Machine-learning estimates, not calculations

Q: What does ML-estimated HSE06 hybrid DFT give for a W–Sn defect pair (W_{Mo}–Sn_{Mo}) in molybdenite (MoS2) [P63/mmc]?
A: The binding energy E_b (Sn_{Mo}^- + W_{Mo}^0 -> (Sn_{Mo}-W_{Mo})^-, positive if bound) is -0.1 eV.

Task: estimate the ML-HSE06 hybrid DFT result for B on Y's site next to interstitial Fe in cubic Y2O3 [Ia-3].
Answer: binding energy E_b (B_{Y}^0 + Fe_{i}^0 -> (B_{Y}-Fe_{i})^0, positive if bound) 1.07 eV

Q: What does ML-HSE06 hybrid DFT give for a Zr–Se defect pair (Zr_{Al}–Se_{O}) in alpha-Al2O3 [R-3c]?
A: The binding energy E_b (Se_{O}^0 + Zr_{Al}^+ -> (Se_{O}-Zr_{Al})^+, positive if bound) is 0.21 eV.

Q: What does estimated HSE06 hybrid DFT give for a H–S defect pair (H_{i}–S_{O}) in ordered Hf0.5Zr0.5O2 [Pc] (an ordered alloy)?
A: The binding energy E_b (neutral defects, positive if bound) is 0.27 eV.

Q: What does ML-estimated HSE06 hybrid DFT give for a vacancy–Ni defect pair (Va_{Zn}–Ni_{Zn}) in zinc-blende ZnS?
A: The binding energy E_b (Ni_{Zn}^0 + Va_{Zn}^- -> (Ni_{Zn}-Va_{Zn})^-, positive if bound) is 0.42 eV.

Task: estimate the surrogate HSE06 hybrid DFT result for a Sb–P defect pair (Sb_{Si}–P_{Si}) in 4H-SiC.
Answer: binding energy E_b (neutral defects, positive if bound) 0.15 eV

Q: What does surrogate HSE06 hybrid DFT give for a Zn–Ga defect pair (Zn_{Al}–Ga_{Al}) in rhombohedral LaAlO3 (remark: shallow levels aren't counted)?
A: The E(+/2+) - E_VBM is 0.16 eV.

Q: What does estimated HSE06 hybrid DFT give for S hopping between interstitial positions in wurtzite BeO (q = 0)?
A: The migration barrier is 1.52 eV.